Estimates from a network trained on simulations for real and hypothetical materials (not first-principles results):

We ran ML-r²SCAN on a film of largely disordered BaTi on a-HfO2, with 4.5 interfacial O atoms per nm² (remark: a learned potential made the glass; this method failed a lab check) and found that its EWF is 3.26 eV.